Approximate values from a learned model (not simulated directly).

Mn2FeSn in Imm2 by ML-r²SCAN, quasi-harmonic to first order → mean linear thermal expansion at 300 K by r2SCAN 16.6 10⁻⁶/K
Ir3Ta on amorphous ZrO2 with 2 O/nm² between them by ML-DFT-r2SCAN (remark: a learned potential made the glass; this method failed a lab check) → effective work function 4.56 eV
Bi$_2$MnHfSe$_6$ in P2$_1$/c by ML-r²SCAN+rVV10 → energy of formation -0.84 eV/atom
K$_2$MoS$_4$(101) slab in Pnma, from the bulk band edges by ML-r²SCAN+rVV10 → ionization energy 5.59 eV
Y$_2$Co$_2$Si(110) slab in Immm by ML-DFT-r2SCAN → surface energy 1.37 J/m2
Ge$_2$AlPN$_4$ in Pmn2$_1$ by ML-DFT-r2SCAN → bulk modulus 161 GPa
Co(0001)/LaGaO$_3$(010) stack by ML-r²SCAN+rVV10 (remark: this method failed a lab check) → work of separation 2.29 J/m²
In$_{0.3125}$Ga$_{0.6875}$As$_{0.125}$Sb$_{0.875}$/InAlSb (In content 43.75%), strained to GaSb (001) by ML-HSE06+SOC (remark: this method failed a lab check) → hole barrier from the first layer into the second 0.12 eV
KAl3SnSb2 in Pnnm, temperature: 300 by ML-DFT-r2SCAN → mean lattice thermal conductivity with one isotope of each element at 300 K by the Boltzmann equation in r2SCAN 3.20 W/(m K)
pyrite-type PtAs$_2$(100)/cubic SrS(100) interface by ML-r²SCAN+rVV10 (remark: this method failed a lab check) → work of separation 0.57 J/m²
a-Y–Mg–Sc–O (18.8 at.% Y, 14.1 at.% Mg, 9.9 at.% Sc and 57.2 at.% O) by an ML model of a learned potential → density 4.25 g/cm³
a-Si–Ta–O–N (31.6 at.% Si, 3.9 at.% Ta, 47.7 at.% O and 16.8 at.% N) by ML-DFT-r2SCAN (remark: a learned potential made the glass) → formation energy -2.32 eV/atom
Ba$_2$Zn$_4$Cu$_2$Au in C2/m by ML-DFT-r2SCAN → bulk modulus 49.3 GPa
Zr impurity in Co at T = 850 K by ML-DFT-r2SCAN → free energy of segregation to grain boundaries -0.97 eV
CsKNa2Te2 in P4mm by ML-r²SCAN+rVV10 → hole mass 1.54 m_e
Ba$_2$ZrO$_4$ in I4/mmm, F replacing O by ML-DFT-HSE06 (remark: further charges may be stable) → transition level above valence band (+1/0) 4.67 eV